Properties predicted by machine learning for materials that may not exist (not calculations):

NaSiBO4 (P21/c); ML-DFT (r2SCAN); estimated band gap 6.28 eV